{"compound": "Ga2 Pd2 Sr1", "space_group": "No. 129", "method": "ML-r2SCAN, quasi-harmonic to first order", "mean linear thermal expansion coefficient at room temperature from r2SCAN [ppm/K]": 15.2}
{"compound": "Al2 Au1 Ge9 N15", "space_group": "No. 1", "method": "ML-r2SCAN, quasi-harmonic to first order", "mean linear thermal expansion coefficient at room temperature from r2SCAN [ppm/K]": 3.0}